Output of a DFT surrogate for materials that may not exist (not simulated directly):

Q: What does ML-r2SCAN, of the electrons alone, at long wavelengths give for MoHfO5 in P42_12, no. 90?
A: The refractive index anisotropy (Δn) is 0.044.

Q: What does ML-r²SCAN give for PtIn5La8 in F-43m?
A: The estimated band gap with SOC is 0.00 eV.

Q: What does ML-r2SCAN+rVV10 and r2SCAN give for In2CaTe2S2 in I222, no. 23?
A: The energy-harvesting figure of merit FOM_max is 5.81 GPa.

Task: estimate the ML-r²SCAN result for Hf3N2S in P6_3/mmc, no. 194.
Answer: imaginary part of the interband dielectric function at 5 eV 4.36

Task: estimate the ML-r2SCAN+rVV10 shifted to the HSE06 gap result for S13H11Cl2N2Sb in P2_1/m, no. 11.
Answer: Δn (long-wavelength limit) 0.179

Task: estimate the ML-r2SCAN + SOC result for Ra2UO10P2 in C2/m, no. 12.
Answer: spin-splitting parameter α of the conduction band 0.0000 eV Å

Q: What does ML-r2SCAN+U shifted to the HSE06 gap give for SbSnF5 in Immm?
A: The E_onset (direct absorption, α = 10/μm) is 4.63 eV.

Q: What does ML-r2SCAN+U give for CdTaO4 in Pmn2_1, no. 31 (T = 300 K)?
A: The κL,c is 2.85 W/(m K).

Q: What does ML-r2SCAN+rVV10 give for SiSn2Ge3 in I-42d?
A: The electron effective mass along the c axis is 0.108 m0.

Task: estimate the ML-r²SCAN result for TiEuFrO4 in Pbcm, no. 57.
Answer: d(log moment)/d(log volume) 0.08

Q: What does ML-r²SCAN give for Ti2PSe2 in P-3m1, no. 164?
A: The ρλ product along the best axis is 15.3 ×10⁻¹⁶ Ω m².

Task: estimate the ML-r²SCAN result for LuO(OH) in P21/m.
Answer: vibrational free energy at 100 K 120.1 meV/atom

Task: estimate the ML-r²SCAN result for Au2S4O11 in C2/c, no. 15.
Answer: refractive index n 1.86

Task: estimate the ML-r2SCAN+rVV10 result for a nickel carbide (01-12) (R-3c)/Nb4O5(201) (P4_2/nmc) stack.
Answer: shortest film–substrate distance 1.87 Å

Task: estimate the ML-r²SCAN result for ZnSn2La5 in R-3m, no. 166.
Answer: minimum unscreened ħω_p over polarizations 1.84 eV

Task: estimate the ML-r2SCAN+rVV10 with HSE06 band edges result for I4/mcm CuAl2(101) on Pm-3m CsBr(110) (remark: this method failed a lab check).
Answer: p-type Schottky barrier 3.02 eV